Compound	Symmetry	Method	Estimated band-gap energy [eV]
SrGaHgBr4F2	P-1	ML-HSE	3.22